# Surrogate-model predictions for materials that may not exist (not simulated directly)

Calculations on Zn replacing Hf in BaHf$_{2}$O$_{5}$ (No. 12) (at the chemical potential limit most favorable to the defect) with ML-r²SCAN with HSE06 band edges (remark: further charges may be stable) yield a formation energy with Fermi level in mid gap of 0.2 eV.

Calculations on Ga on Sn's site in MgSnSb2 (I-42d) (in the growth that favours it most) with ML-r²SCAN+rVV10 with HSE06 band edges (remark: further charges may be stable) yield a formation energy with Fermi level in mid gap of 0.2 eV.

Calculations on N on O's site in Sr6Y2Al4O15 (C2) (in the growth that favours it most) with ML-r²SCAN with HSE06 band edges (remark: further charges may be stable) yield a formation energy with Fermi level in mid gap of 1.6 eV.

With ML-r²SCAN+rVV10 with HSE06 band edges, we obtain for a Sn vacancy in Ce$_{2}$Si$_{3}$Sn$_{2}$Te$_{13}$S (No. 36) (at the chemical potential limit most favorable to the defect) (remark: further charges may be stable) a formation energy with Fermi level in mid gap of 1.0 eV.

Calculations on interstitial Al in NaInTe$_{2}$ (No. 122) with an ML model of the study of a defect (r²SCAN+rVV10, against HSE06's band edges) (remark: further charges may be stable) yield a defect's formation energy in mid-gap, under the growth that favours it of 1.8 eV.

With ML-r²SCAN+rVV10 with HSE06 band edges, we obtain for Si replacing Al in Ag$_{2}$Al$_{2}$Te$_{3}$Se (No. 5) (at the chemical potential limit most favorable to the defect) (remark: further charges may be stable) a formation energy with Fermi level in mid gap of 0.9 eV.

With ML-r²SCAN with HSE06 band edges, we obtain for Sn replacing Sb in CaLiSb (No. 62) (at the chemical potential limit most favorable to the defect) (remark: further charges may be stable) a formation energy with Fermi level in mid gap of 0.1 eV.

Calculations on an Al-on-In antisite in Ag$_{2}$InAlSe$_{4}$ (No. 82) (at the chemical potential limit most favorable to the defect) with ML-r²SCAN with HSE06 band edges (remark: further charges may be stable) yield a formation energy with Fermi level in mid gap of 0.0 eV.

With an ML model of the study of a defect (r²SCAN, against HSE06's band edges), we obtain for Te on I's site in Ca2AsI (R-3m) (remark: further charges may be stable) a defect's formation energy in mid-gap, under the growth that favours it of 0.0 eV.

With ML-r²SCAN+rVV10 with HSE06 band edges, we obtain for a Se vacancy in Ag$_{2}$HgSnSe$_{3}$S (No. 8) (at the chemical potential limit most favorable to the defect) (remark: further charges may be stable) a formation energy with Fermi level in mid gap of 1.3 eV.

Calculations on interstitial Mo in BeSiAs$_{2}$ (No. 122) with an ML model of the study of a defect (r²SCAN+rVV10, against HSE06's band edges) (remark: further charges may be stable) yield a defect's formation energy in mid-gap, under the growth that favours it of 4.1 eV.

With ML-r²SCAN with HSE06 band edges, we obtain for Ca vacancy in Ba2CaWO6 (Fm-3m) (in the growth that favours it most) (remark: further charges may be stable) a formation energy with Fermi level in mid gap of 0.7 eV.

Calculations on a Se-on-Sr antisite in Sr$_{2}$Se$_{3}$ (No. 15) (at the chemical potential limit most favorable to the defect) with ML-r²SCAN+rVV10 with HSE06 band edges (remark: further charges may be stable) yield a formation energy with Fermi level in mid gap of 1.2 eV.

With ML-r²SCAN+rVV10 with HSE06 band edges, we obtain for Fe replacing Sn in SnSe$_{2}$ (No. 164) (at the chemical potential limit most favorable to the defect) (remark: further charges may be stable) a formation energy with Fermi level in mid gap of 0.8 eV.

With ML-r²SCAN+rVV10 with HSE06 band edges, we obtain for F replacing Te in Bi$_{2}$Te$_{3}$ (No. 166) (at the chemical potential limit most favorable to the defect) (remark: further charges may be stable) a formation energy with Fermi level in mid gap of 0.9 eV.

Calculations on As replacing P in RuP$_{3}$ (No. 2) (at the chemical potential limit most favorable to the defect) with ML-r²SCAN with HSE06 band edges (remark: further charges may be stable) yield a formation energy with Fermi level in mid gap of 0.2 eV.

With an ML model of the study of a defect (r²SCAN+rVV10, against HSE06's band edges), we obtain for Sn replacing As in As$_{8}$Se$_{9}$ (No. 13) (remark: further charges may be stable) a defect's formation energy in mid-gap, under the growth that favours it of 0.6 eV.

With an ML model of the study of a defect (r²SCAN, against HSE06's band edges), we obtain for interstitial Cl in MgB7 (Imma) (remark: further charges may be stable) a defect's formation energy in mid-gap, under the growth that favours it of 4.9 eV.

With an ML model of the study of a defect (r²SCAN, against HSE06's band edges), we obtain for Si on V's site in MgV2O6 (C2/m) (remark: further charges may be stable) a defect's formation energy in mid-gap, under the growth that favours it of 2.2 eV.

With ML-r²SCAN with HSE06 band edges, we obtain for N replacing O in K$_{4}$SnO$_{4}$ (No. 2) (at the chemical potential limit most favorable to the defect) (remark: further charges may be stable) a formation energy with Fermi level in mid gap of 2.3 eV.

Calculations on C replacing Sb in Cs$_{6}$AlSb$_{3}$ (No. 194) (at the chemical potential limit most favorable to the defect) with ML-r²SCAN with HSE06 band edges (remark: further charges may be stable) yield a formation energy with Fermi level in mid gap of 3.7 eV.

With an ML model of the study of a defect (r²SCAN, against HSE06's band edges), we obtain for interstitial H in WS$_{3}$ (No. 14) (remark: further charges may be stable) a defect's formation energy in mid-gap, under the growth that favours it of 1.3 eV.

With ML-r²SCAN+rVV10 with HSE06 band edges, we obtain for Sn on Ge's site in Sr2GeSnSb4 (I-4) (in the growth that favours it most) (remark: further charges may be stable) a formation energy with Fermi level in mid gap of 0.1 eV.

Calculations on a S vacancy in CdAl$_{4}$As$_{4}$S (No. 160) (at the chemical potential limit most favorable to the defect) with ML-r²SCAN with HSE06 band edges (remark: further charges may be stable) yield a formation energy with Fermi level in mid gap of 1.2 eV.